Properties predicted by machine learning (not simulated directly).

compound & space group & case & method & remark & result \\
\hline
Co8 La2 Lu1 Na3 O20 & P3m1 & - & ML-r2SCAN+U and HSE06 & - & static relative permittivity 14.7 \\
Rb2C2S7 & C2/c & (11-1) surface & ML-r2SCAN meta-GGA & - & E_vac − E_VBM 5.15 eV \\
La7 Pt1 Re2 Ru14 (001) surface & P-4m2 & - & an ML model of the study of adsorption in HSE06 (starting from r2SCAN's structures) & - & E_ads of CO (HSE06) -2.10 eV \\
Bi1 Cl1 O2 Sr1 & Cmcm & - & ML-G0W0 with spin-orbit coupling & - & predicted E_g 5.10 eV \\
CaFe4Al8 & I4/mmm & (110) surface & ML-r2SCAN meta-GGA & - & surface energy per unit area 1.79 J m⁻² \\
Ti(0001) (P6_3/mmc)/ZrSe2(0001) (P-3m1) & - & - & ML-r2SCAN+rVV10 with HSE06 band edges & this method failed a lab check & φ_Bn 0.11 eV \\
Be2 Se3 Zn1 & P3_2 & - & ML-HSE06 hybrid DFT & - & optical dielectric constant 5.76 \\
H3 Mn2 Ru2 & P-3m1 & - & ML-r2SCAN meta-GGA & - & formation enthalpy -0.07 eV per atom \\
K2NaRh3Cl12 & R-3m & - & ML-HSE06 hybrid DFT & - & predicted E_g 2.89 eV \\
AgGaS2 & Pna21 & neutral Ga vacancy, Ga-rich & ML-r2SCAN meta-GGA & - & E_f 4.74 eV \\
Cr1 O4 Sc1 & Cmcm & - & ML-r2SCAN+U & - & electron effective mass 2.73 m0 \\
BaTe2(112) (I4/mcm)/P(010) (Cmce) stack & - & - & ML-r2SCAN+rVV10 with HSE06 band edges & - & VBO (BaTe2 − P) 0.10 eV \\